# Output of a DFT surrogate for known or invented materials (not simulated directly)

ML-r2SCAN run on Rh5Ru4Zn (space group #123) finished: imaginary part of the dielectric constant due to interband transitions at 3 eV = 20
ML-r2SCAN run on Sr2Cu2P (space group Fdd2) finished: N(EF) with SOC = 0.37 per eV per atom